Estimates for ideal, clean interfaces

Q: What does ML-estimated r2SCAN+rVV10 give for Pd3Sn(100) covered by ScAl3(110)?
A: The separation work is 3.9 J/m^2.

Q: What does ML-estimated r2SCAN+rVV10 give for AlO2H(100) covered by Pd(111) (remark: this method failed a lab check: work of separation)?
A: The separation work is 0.6 J/m^2.

Task: estimate the ML-estimated r2SCAN+rVV10 result for Cmcm Nb2B3(010) on Cmcm NbB(010).
Answer: separation work 7.1 J/m^2

Task: estimate the ML-estimated r2SCAN+rVV10 result for Cu6Sn5(001) covered by NbP(101).
Answer: separation work 2.5 J/m^2

Q: What does ML-estimated r2SCAN+rVV10 give for MoB(001) covered by YbHg(111)?
A: The separation work is 2.4 J/m^2.

Q: What does ML-estimated r2SCAN+rVV10 give for Ca2ZnN2(001) covered by PrSF(001)?
A: The separation work is 0.7 J/m^2.

Q: What does ML-estimated r2SCAN+rVV10 give for TbAs(100) covered by Ti(10-11)?
A: The separation work is 2.6 J/m^2.

Q: What does ML-estimated r2SCAN+rVV10 give for Fe3C(010) covered by NbB(010)?
A: The separation work is 4.7 J/m^2.

Task: estimate the ML-estimated r2SCAN+rVV10 result for La2TiO5(001) covered by LaTaO4(100).
Answer: separation work 1.9 J/m^2

Q: What does ML-estimated r2SCAN+rVV10 give for K2O(110) covered by IrO2(110) (remark: this method failed a lab check: work of separation)?
A: The separation work is 2.1 J/m^2.

Q: What does ML-estimated r2SCAN+rVV10 give for RbSmSe2(10-14) covered by NbPd3(101) (remark: this method failed a lab check: work of separation)?
A: The separation work is 1.8 J/m^2.

Task: estimate the ML-estimated r2SCAN+rVV10 result for AgYTe2(100) covered by SrS2(112).
Answer: separation work 0.4 J/m^2

Task: estimate the ML-estimated r2SCAN+rVV10 result for Im-3m Li(111) on Pm-3m CsAu(110) (remark: this method failed a lab check: work of separation).
Answer: separation work 0.8 J/m^2

Q: What does ML-estimated r2SCAN+rVV10 give for MgB2(0001) covered by Ni(110)?
A: The separation work is 4.7 J/m^2.

Task: estimate the ML-estimated r2SCAN+rVV10 result for NbAu2(10-11) covered by TaSi2(10-10).
Answer: separation work 3.3 J/m^2

Task: estimate the ML-estimated r2SCAN+rVV10 result for SrSnO3(001) covered by MoP(0001) (remark: this method failed a lab check: work of separation).
Answer: separation work 3.1 J/m^2

Q: What does ML-estimated r2SCAN+rVV10 give for Pnma YAlO3(100) on R-3c LaAlO3(11-20)?
A: The separation work is 3.8 J/m^2.

Q: What does ML-estimated r2SCAN+rVV10 give for Cr3C2(001) covered by YPt2(100)?
A: The separation work is 3.5 J/m^2.

Q: What does ML-estimated r2SCAN+rVV10 give for SrMg2As2(0001) covered by Mo2N(100) (remark: this method failed a lab check: work of separation)?
A: The separation work is 1.5 J/m^2.

Q: What does ML-estimated r2SCAN+rVV10 give for Pnma CsPbBr3(010) on Fdd2 Sr3As4(010)?
A: The separation work is 0.9 J/m^2.

Task: estimate the ML-estimated r2SCAN+rVV10 result for GaAs(110) covered by NaTmS2(0001).
Answer: separation work 0.3 J/m^2

Q: What does ML-estimated r2SCAN+rVV10 give for Lu2Si2O7(110) covered by Mg(0001) (remark: this method failed a lab check: work of separation)?
A: The separation work is 0.7 J/m^2.

Task: estimate the ML-estimated r2SCAN+rVV10 result for AlP(110) covered by YPt2(111) (remark: this method failed a lab check: work of separation).
Answer: separation work 2.1 J/m^2

Task: estimate the ML-estimated r2SCAN+rVV10 result for Ho2O3(110) covered by MgB2(10-11) (remark: this method failed a lab check: work of separation).
Answer: separation work 1.6 J/m^2

Task: estimate the ML-estimated r2SCAN+rVV10 result for CaTiO3(100) covered by bcc W(110) (remark: this method failed a lab check: work of separation).
Answer: separation work 2.2 J/m^2

Task: estimate the ML-estimated r2SCAN+rVV10 result for tetragonal PbTiO3(100) covered by Xe(110).
Answer: separation work 0.2 J/m^2

Q: What does ML-estimated r2SCAN+rVV10 give for SrV2O6(001) covered by BiOF(001)?
A: The separation work is 0.6 J/m^2.

Q: What does ML-estimated r2SCAN+rVV10 give for Ni(100) covered by Pd(100)?
A: The separation work is 4.2 J/m^2.

Task: estimate the ML-estimated r2SCAN+rVV10 result for BeTe(110) covered by TiNiSn(100).
Answer: separation work 1 J/m^2

Task: estimate the ML-estimated r2SCAN+rVV10 result for RbPrSe2(0001) covered by Ni3B(010) (remark: this method failed a lab check: work of separation).
Answer: separation work 0.6 J/m^2

Q: What does ML-estimated r2SCAN+rVV10 give for HoRh(100) covered by NbAs(101)?
A: The separation work is 3.8 J/m^2.

Q: What does ML-estimated r2SCAN+rVV10 give for I4/mmm NbGa3(001) on P-3m1 MgI2(0001) (remark: this method failed a lab check: work of separation)?
A: The separation work is 0.3 J/m^2.